Rough figures, taken from calculations and perturbed at random.

The predicted substitutional impurity energy on the phosphorus site in the bulk region of In₀.₅Al₀.₅P, referenced to the principal interface site for S in place of P at the interface of In0.5Al0.5P on In0.5Ga0.5P(001) (1.55×10¹⁴ per cm²), using approximate HSE06, is about 0.02 eV.
With exchange and correlation described by approximate r²SCAN, the substitutional impurity energy on the nitrogen site in the sixth atomic plane of GaN, referenced to the principal interface site for sulfur substituted for nitrogen at the interface of AlN grown on GaN(0001) (sheet concentration of 2.85×10¹⁴ atoms/cm²) is 0.01 eV.
In the approximate r²SCAN description of Pb substituting for Ge or Si at the Si₀.₅Ge₀.₅/Si(111) heterointerface (sheet concentration of 1.95×10¹⁴ atoms/cm²) (remark: the alloy is an ordered stand-in), the E(Si site, 6th atomic layer of Si) − E(main interface site) is 0.05 eV.
With the approximate r²SCAN functional, the substitutional impurity energy on the gallium site in the bulk region of In₀.₅Ga₀.₅P, referenced to the principal interface site for Sn substituting for Ga or In at the In₀.₅Ga₀.₅P/GaAs(001) interface (sheet concentration of 1.56×10¹⁴ atoms/cm²) works out to 0.1 eV.
Note that the approximate r²SCAN relative energy when substituting for Si in the bulk-like region of Si (main interface site = 0) for Ga substituting for Ge or Si at the Si₀.₅Ge₀.₅/Si(001) heterointerface (sheet concentration of 1.69×10¹⁴ atoms/cm²) (remark: the alloy is an ordered stand-in) is about 0.3 eV.
Density functional theory with approximate r²SCAN puts the ΔE vs. main interface site (Ge site, Si₀.₅Ge₀.₅ atomic layer 1) for N substituting for Ge or Si at the Si₀.₅Ge₀.₅/Si(001) heterointerface (sheet concentration of 1.69×10¹⁴ atoms/cm²) (remark: another sort of site lies lower; the alloy is an ordered stand-in) at 0.09 eV.
For a system consisting of Sn in place of Ge or Si at the interface of Si0.5Ge0.5 on Si(110) (1.19×10¹⁴ per cm²) (remark: the alloy is an ordered stand-in), the approximate HSE06 relative energy when substituting for Si in the bulk-like region of Si (main interface site = 0) is 0.1 eV.
The approximate HSE06 number for the substitutional impurity energy on the aluminum site in the bulk region of AlN, referenced to the principal interface site of Zn substituting for Al or Ga at the AlN/GaN(0001) interface (sheet concentration of 2.85×10¹⁴ atoms/cm²) is 0.1 eV.
Question: For Cd in place of Al, Ga or In at the interface of In0.5Al0.5P on In0.5Ga0.5P(001) (1.55×10¹⁴ per cm²), what is the ΔE vs. main interface site (Al site, In₀.₅Al₀.₅P atomic layer 1) in approximate r²SCAN? Answer: 0.00 eV.
The predicted substitutional impurity energy in the first atomic plane of germanium, referenced to the principal interfacial site for Mg in place of Ge at the interface of GaAs on Ge(001) (1.55×10¹⁴ per cm²), using approximate r²SCAN, is about 0.02 eV.
Result for P substituting for Ge or Si at the Si₀.₅Ge₀.₅/Si(111) heterointerface (sheet concentration of 1.95×10¹⁴ atoms/cm²) (remark: the alloy is an ordered stand-in), approximate HSE06 level, substitutional impurity energy in the third atomic plane of silicon, referenced to the principal interface site: about 0.00 eV.
